NbS2 contact to single-layer MoSSe (S side down) / ML-r2SCAN+rVV10 / energy per unit area to separate the interface into unrelaxed slabs: 0.34 J/m2